Output of a DFT surrogate for materials that may not exist (not calculations).

ML-r2SCAN+rVV10 gives glassy silicon-arsenic-selenium-sulfur (30 at.% Si, 13 at.% As, 26 at.% Se and 31 at.% S) (remark: a learned potential made the glass) a Young's modulus of 15.0 GPa.
ML-r2SCAN+rVV10 gives amorphous Ga7Sb86Te7 (remark: a learned potential made the glass) a Young's modulus of 32.4 GPa.
ML-r2SCAN+rVV10 predicts that amorphous Si40Sc33Sr27 oxide (remark: a learned potential made the glass) has a Young's modulus of 79 GPa.
ML-r2SCAN+rVV10 gives glassy Ge-Ga-Zn-O (cation ratio Ge:Ga:Zn = 60:32:8) (remark: a learned potential made the glass) a Young's modulus of 69 GPa.
ML-r2SCAN+rVV10 gives amorphous In46Zn33Ag21 oxide (remark: a learned potential made the glass) a Young's modulus of 90 GPa.
ML-r2SCAN+rVV10 predicts that amorphous Mo57Al25Nb10Si8 oxide (remark: a learned potential made the glass) has a Young's modulus of 50.8 GPa.
ML-r2SCAN+rVV10 gives amorphous Si64Mo28Mg8 oxide (remark: a learned potential made the glass) a Young's modulus of 55 GPa.
ML-r2SCAN+rVV10 gives glassy indium-silicon-tellurium (21 at.% In, 7 at.% Si and 72 at.% Te) (remark: a learned potential made the glass) a Young's modulus of 21.6 GPa.
ML-r2SCAN meta-GGA gives melt-quenched amorphous iron-cobalt-boron (69 at.% Fe, 12 at.% Co and 19 at.% B) (remark: a learned potential made the glass; the modulus is about 15% above a fully relaxed glass's) a Young's modulus of 175 GPa.
ML-r2SCAN meta-GGA predicts that melt-quenched amorphous Ni4Ta (remark: a learned potential made the glass; the modulus is about 15% above a fully relaxed glass's) has a Young's modulus of 142 GPa.
ML-r2SCAN+rVV10 gives glassy Zn-Mg-Si-O (cation ratio Zn:Mg:Si = 67:26:7) (remark: a learned potential made the glass) a Young's modulus of 95 GPa.
ML-r2SCAN+rVV10 gives glassy Zn-Ge-Ga-O (cation ratio Zn:Ge:Ga = 58:30:12) (remark: a learned potential made the glass) a Young's modulus of 85 GPa.
ML-r2SCAN+rVV10 predicts that glassy Nb/Ga/Zr-doped TiO2 (10 cation % Nb, 7 cation % Ga and 7 cation % Zr) (remark: a learned potential made the glass) has a Young's modulus of 119 GPa.
ML-r2SCAN+rVV10 predicts that glassy Si17.7La16Al9.5O23.3N33.5 (remark: a learned potential made the glass) has a Young's modulus of 118 GPa.
ML-r2SCAN+rVV10 predicts that glassy La-Hf-Pb-Si-O (cation ratio La:Hf:Pb:Si = 61:20:14:5) (remark: a learned potential made the glass) has a Young's modulus of 77 GPa.
ML-r2SCAN meta-GGA gives melt-quenched amorphous niobium-zirconium-tantalum (61 at.% Nb, 23 at.% Zr and 16 at.% Ta) (remark: a learned potential made the glass; the modulus is about 15% above a fully relaxed glass's) a Young's modulus of 86 GPa.
ML-r2SCAN+rVV10 predicts that glassy Ge/Si-doped In2O3 (13 cation % Ge and 7 cation % Si) (remark: a learned potential made the glass) has a Young's modulus of 101 GPa.
ML-r2SCAN+rVV10 predicts that glassy tin-germanium-selenium (4 at.% Sn, 20 at.% Ge and 76 at.% Se) (remark: a learned potential made the glass) has a Young's modulus of 13.7 GPa.
ML-r2SCAN+rVV10 predicts that glassy Ta-Si-O (cation ratio Ta:Si = 52:48) (remark: a learned potential made the glass) has a Young's modulus of 74 GPa.
ML-r2SCAN meta-GGA gives glassy zirconium-boron (9 at.% Zr and 91 at.% B) (remark: a learned potential made the glass; the modulus is about 15% above a fully relaxed glass's) a Young's modulus of 244 GPa.
ML-r2SCAN+rVV10 gives glassy Zn24.7Hf18.6O46.5N10.2 (remark: a learned potential made the glass) a Young's modulus of 118 GPa.
ML-r2SCAN+rVV10 predicts that amorphous Si88H3N5C4 at 2.258 g/cm³ (remark: a learned potential made the glass) has a Young's modulus of 114 GPa.
ML-r2SCAN+rVV10 gives glassy silicon titanium oxide (Ti/(Si+Ti) = 0.36) (remark: a learned potential made the glass) a Young's modulus of 65 GPa.
ML-r2SCAN meta-GGA gives melt-quenched amorphous tantalum-zirconium (67 at.% Ta and 33 at.% Zr) (remark: a learned potential made the glass; the modulus is about 15% above a fully relaxed glass's) a Young's modulus of 99 GPa.
ML-r2SCAN+rVV10 predicts that glassy SiC0.034N0.115 (mass density 2.309 g cm⁻³) (remark: a learned potential made the glass) has a Young's modulus of 122 GPa.
ML-r2SCAN meta-GGA gives melt-quenched amorphous cobalt-iron-silicon (87 at.% Co, 6 at.% Fe and 7 at.% Si) (remark: a learned potential made the glass; the modulus is about 15% above a fully relaxed glass's) a Young's modulus of 161 GPa.
ML-r2SCAN meta-GGA predicts that melt-quenched amorphous cobalt-zirconium-silicon-boron (64 at.% Co, 5 at.% Zr, 11 at.% Si and 20 at.% B) (remark: a learned potential made the glass; the modulus is about 15% above a fully relaxed glass's) has a Young's modulus of 187 GPa.
ML-r2SCAN+rVV10 gives glassy germanium-arsenic-antimony-selenium (3 at.% Ge, 21 at.% As, 5 at.% Sb and 71 at.% Se) (remark: a learned potential made the glass) a Young's modulus of 14.4 GPa.
ML-r2SCAN+rVV10 predicts that glassy Li-doped SiO2 (20 cation % Li) (remark: a learned potential made the glass) has a Young's modulus of 66 GPa.
ML-r2SCAN meta-GGA predicts that melt-quenched amorphous nickel-cobalt-zirconium-silicon (54 at.% Ni, 13 at.% Co, 10 at.% Zr and 23 at.% Si) (remark: a learned potential made the glass; the modulus is about 15% above a fully relaxed glass's) has a Young's modulus of 139 GPa.
ML-r2SCAN+rVV10 predicts that glassy germanium-tellurium-selenium (27 at.% Ge, 52 at.% Te and 21 at.% Se) (remark: a learned potential made the glass) has a Young's modulus of 18.8 GPa.
ML-r2SCAN+rVV10 predicts that amorphous Hf61H39 at 1.818 g/cm³ (remark: a learned potential made the glass) has a Young's modulus of 101 GPa.